Output of a DFT surrogate for possibly hypothetical materials (not calculations):

Si1−xGex (x = 0.125)/Ge heterojunction, (001) orientation, at the in-plane lattice constant of Si0.5Ge0.5 | ML-HSE06 + SOC (remark: this method failed a lab check) | barrier height for electrons going from Si0.875Ge0.125 to Ge: 0.6 eV
BaAg5(0001) [P6/mmm] on a PbTi3O7(001) [P21/m] substrate | ML-r2SCAN+rVV10 with HSE06 band edges (remark: this method failed a lab check) | φBn: 0.5 eV
amorphous Y–Al–Zr–Hf–O–N (28.1 at.% Y, 4.4 at.% Al, 4 at.% Zr, 3.6 at.% Hf, 51.5 at.% O and 8.4 at.% N) | ML-r2SCAN+rVV10 (remark: a learned potential made the glass) | Young's modulus: 118 GPa
Ag with Cl in solid solution (600 K) | ML-DFT (r2SCAN) | free energy of grain boundary segregation: -0.5 eV
Sc3HfS [P4/mmm] | ML-r2SCAN+rVV10 | modulus of rigidity: 44 GPa
YAu2Co2 [P4/nmm, no. 129] | ML-DFT (r2SCAN) | estimated energy gap: 0.0 eV
Rh(001)/SnO2(110) (rutile structure) interface | ML-r2SCAN+rVV10 (remark: this method failed a lab check) | interfacial work of separation: 2.0 J/m²
Ta2FePdSn2 [I-42d, no. 122], As_{Sn}, in the growth that favours it most | ML-r2SCAN with HSE06 band edges (remark: further charges may be stable) | defect formation enthalpy with the Fermi energy at midgap: 0.9 eV
In [I4/mmm], dilute Ga solute | ML-DFT (r2SCAN) | enthalpy of dissolution of the solute from its elemental form: 0.4 eV
ordered Mg0.6Zn0.4O [R-3m, no. 166] | ML-DFT (r2SCAN) | mh*: 2.2 mₑ
Ir(110)/single-layer MoSi2N4 contact | ML-r2SCAN+rVV10 with HSE06 band edges (remark: this method failed a lab check) | φBn: 0.3 eV
amorphous Sn–Ga–In–O (20.5 at.% Sn, 9.7 at.% Ga, 5.7 at.% In and 64.1 at.% O) | ML-r2SCAN+rVV10 (remark: a learned potential made the glass) | Young's modulus: 127 GPa
NiRhCuGa [F-43m, no. 216] | ML-DFT (r2SCAN) | plasma frequency: 5.0 eV
Ca2ZrFe12Rh3 [C2/m, no. 12] | ML-DFT (r2SCAN) | estimated energy gap: 0.0 eV
NaIr5P3 [P4/nmm, no. 129] | ML-DFT (PBEsol) | bulk resistivity at room temperature: 45 μΩ-cm
β-Ga2O3/β-(AlxGa1−x)2O3 (x = 0.125) heterojunction, (001) orientation, at the in-plane lattice constant of β-Al0.5In0.5GaO3 | an ML model of a dielectric-dependent hybrid + SOC (remark: this method failed a lab check) | barrier height for electrons going from β-Ga2O3 to β-Al0.25Ga1.75O3: 0.2 eV